{"formula": "NaTaO3 (010) covered by Cu3Au (111)", "xc": "ML-r²SCAN+rVV10 with HSE06 band edges", "n-type Schottky barrier [eV]": 0.69}
{"formula": "amorphous Ti61Si39 oxynitride with 28% N", "xc": "an ML model of a learned potential", "density [g/cm3]": 3.62}
{"formula": "Sr3Ga7Sb3Te6As2", "sg": "Pm", "xc": "ML-r²SCAN+rVV10", "remark": "without LO-TO splitting", "maximum zone-center phonon frequency (no LO-TO splitting) [1/cm]": 263}
{"formula": "LaBi (100) (Fm-3m) on Al2O3 (01-12) (R-3c), fit 2", "xc": "ML-r²SCAN+rVV10", "remark": "this method failed a lab check", "interface separation energy [J/m2]": 0.84}